Q: What does ML-r2SCAN give for a neutral vacant Ba site (Va<sub>Ba</sub>) in Ba<sub>2</sub>Pd<sub>2</sub>Bi (Immm, No. 71) (barium chemical potential at its upper limit)?
A: The formation energy E<sub>f</sub> is 2.45 eV.

Task: estimate the ML-r2SCAN result for a neutral Ba vacancy in Ba6Ga3O (P21) (Ba-rich).
Answer: formation energy E<sub>f</sub> 1.08 eV

Task: estimate the ML-r2SCAN+rVV10 result for a neutral vacant In site (Va<sub>In</sub>) in La<sub>2</sub>InTe (Cmcm, No. 63) (indium chemical potential at its upper limit).
Answer: formation energy E<sub>f</sub> 2.49 eV

Task: estimate the ML-r2SCAN result for a neutral vacant Mg site (Va<sub>Mg</sub>) in MgPt<sub>6</sub>In (P4/mmm, No. 123) (magnesium chemical potential at its upper limit).
Answer: formation energy E<sub>f</sub> 3.34 eV

Task: estimate the ML-r2SCAN result for a neutral N vacancy in InGa5N4 (Cmc21) (N-rich).
Answer: formation energy E<sub>f</sub> 1.94 eV

Q: What does ML-r2SCAN give for a neutral vacant Al site (Va<sub>Al</sub>) in CaZr<sub>3</sub>Al<sub>4</sub> (P6<sub>3</sub>/mmc, No. 194) (aluminum chemical potential at its upper limit)?
A: The formation energy E<sub>f</sub> is 2.30 eV.

Q: What does ML-r2SCAN+rVV10 give for a neutral vacant Se site (Va<sub>Se</sub>) in HgSe (P3<sub>2</sub>21, No. 154) (selenium chemical potential at its upper limit)?
A: The formation energy E<sub>f</sub> is 1.45 eV.

Task: estimate the ML-r2SCAN result for a neutral Sn vacancy in ScAg4Sn (P6/mmm) (Sn-rich).
Answer: formation energy E<sub>f</sub> 1.17 eV